| Crystal | Symmetry | System | Theory | Work function [eV] |
|---|---|---|---|---|
| intermetallic Zn2ZrAu | No. 225 | (3 3 1) face | ML-r2SCAN | 4.34 |
| intermetallic Ni2Cu | No. 71 | (0 0 1) face | ML-r2SCAN | 4.65 |